## C19H18N2O (Cc), P on O's site, in the growth that favours it most
ML-r²SCAN with HSE06 band edges results
remark: further charges may be stable
formation energy with Fermi level in mid gap: 3.80 eV

## amorphous Zn45Ga32Te15Ag8 oxide
ML-r²SCAN+rVV10 results
remark: a learned potential made the glass
density: 5.55 g/cm³